Estimates, from a fitted model

For each compound: ML-estimated Young modulus [GPa]; ML-estimated hardness [GPa]; ML-estimated thermal conductivity k [W/(m K)]
SrH6RuS6 | 30.6, 1.9, 1.12
Nb1.76Co1.24 | 219, 10, 10.4
Zr2Cd3S7 | 63, 2.3, 1.40
Tl0.98Hg0.02 (P63/mmc) | 15.4, 0.20, 34.7
Ti0.91Zr0.09B2 | 559, 26, 100
Co1.61Ni0.39Zn11 | 136, 4.4, 34.4
In2SrSi2 | 79, 3.6, 4.43
FeGa2.93In0.07 | 172, 5.9, 3.13
Ni5Os0.2Fe0.8Sb3 | 140, 4.2, 12.1
Tm0.04Hf0.96C0.98 | 427, 27, 29.4
Cd2CrF3 | 62, 2.9, 2.01
K2Co3S4 (Fmmm) | 44.3, 2.2, 2.47
Ba0.5Sr1.5YNbO6 | 187, 7.1, 1.98
Zr0.73V0.27C (Fm-3m, cubic) | 411, 29, 19.3
GaMn2B2 (Cmmm, orthorhombic) | 226, 7.3, 11.5
Fe2Si4W | 327, 12, 8.2
Be17Ti2 | 289, 12, 58
Zn2In3 | 43.8, 1.1, 73
KB3.402Al2.268 | 173, 13, 34.9
V7.8Y0.2O15 | 196, 11, 2.97
erbium disilicide | 111, 4.1, 27.8
GaSb3O9 | 252, 11, 15.7
Hf1.13Ni2Sn1.87 | 162, 6.1, 15.0
Er0.08Tm0.92 | 70, 0.63, 9.5
Ba0.42Ni4Sb8.4Sn3.6 (Im-3, cubic) | 110, 4.7, 16.3
Hf0.8Ni2Sn2.2 | 156, 6.2, 16.6
V5GeB2 (I4/mcm, tetragonal) | 369, 18, 27.5
Ni8AlB5 | 238, 11, 20.6
Sn0.48Al0.32Co6.32W0.88 | 227, 5.7, 11.4
ZrFeAl | 184, 10, 8.9
CaY | 35.2, 0.50, 31.7
Ba0.92Ni4Sb7.1Sn4.9 (Im-3) | 114, 5.1, 14.5